Predictions of a model fitted to DFT

orthorhombic Ca2BeZrS5 in Cmc21
functional: ML-r²SCAN
sub-gap reflectivity R: 0.184

monoclinic Ca6Co3ScN12 in C2
functional: ML-HSE06
sub-gap reflectivity R: 0.229

tetragonal GaYV2O8 in I-4m2
functional: ML-HSE06
sub-gap reflectivity R: 0.111

SrLaAuS3 in Cmcm
functional: ML-r²SCAN+U and HSE06
sub-gap reflectivity R: 0.176

hexagonal Y3CuGeS7 in P63
functional: ML-r²SCAN and r²SCAN+rVV10
sub-gap reflectivity R: 0.206

LaAuN2 in C2/c
functional: ML-HSE06
sub-gap reflectivity R: 0.216

orthorhombic YGaO3 in Pnma
functional: ML-r²SCAN
sub-gap reflectivity R: 0.117

monoclinic BaCaZnSi2O7 in P21
functional: ML-r²SCAN
sub-gap reflectivity R: 0.0680

orthorhombic AuAlSeS in I212121
functional: ML-r²SCAN and r²SCAN+rVV10
sub-gap reflectivity R: 0.188

BaTiP2O8 in C2/m
functional: ML-r²SCAN
sub-gap reflectivity R: 0.082

rhombohedral Cu3TeSe3Br in R3m
functional: ML-r²SCAN
sub-gap reflectivity R: 0.277

tetragonal AlIn2Si3Ag3S12 in I-4
functional: ML-r²SCAN and r²SCAN+rVV10
sub-gap reflectivity R: 0.160